LiInSi in F-43m was studied in ML-DFT-r2SCAN, where its mean sound speed equals 3.66 km/s.
Within ML-DFT-r2SCAN, Pr3NiMg10 in Pmmm is found to have a mean sound speed of 2.87 km/s.
HoBr2F in P63/mmc was studied in ML-r2SCAN+rVV10, where its mean sound speed equals 1.81 km/s.
Within ML-DFT-r2SCAN, Sc3MgO in Cmcm is found to have a mean sound speed of 4.53 km/s.
La4Ga2Ge5 in P2/m was studied in ML-DFT-r2SCAN, where its mean sound speed equals 3.02 km/s.
Within ML-DFT-r2SCAN, BZr4N3 in P6_3/mmc is found to have a mean sound speed of 5.09 km/s.
Within ML-r2SCAN+rVV10, Mg3SrCa2Te6 in C2/m is found to have a mean sound speed of 2.61 km/s.
Within ML-DFT-r2SCAN, CaY3W6 in R-3m is found to have a mean sound speed of 2.35 km/s.
Within ML-DFT-r2SCAN, BaGe(YO3)2 in R-3 is found to have a mean sound speed of 3.24 km/s.
Within ML-r2SCAN+rVV10, Ba2Sb2O2Te3 in C2/m is found to have a mean sound speed of 2.10 km/s.
GeSbS3 in R3m was studied in ML-r2SCAN+rVV10, where its mean sound speed equals 2.14 km/s.
Within ML-r2SCAN+rVV10, La6MnTe2 in P-62m is found to have a mean sound speed of 2.08 km/s.
Within ML-r2SCAN+rVV10, Sn2SF2 in C2/m is found to have a mean sound speed of 1.81 km/s.
La7Sc4Ti2BiO22 in P1 was studied in ML-DFT-r2SCAN, where its mean sound speed equals 3.78 km/s.
Ca6Zr2NiGe2O16 in P-1 was studied in ML-DFT-r2SCAN, where its mean sound speed equals 4.95 km/s.
Within ML-DFT-r2SCAN, La2TbMg2Si3GePt4 in P-4m2 is found to have a mean sound speed of 2.60 km/s.